Estimated by a model fitted to DFT

HfO2 (Pca21), first-neighbour pair formed by interstitial Li and a single Ca atom replacing Hf | ML-HSE06 (remark: shallow levels aren't counted) | transition level for -1/-3 relative to the VBM 5.79 eV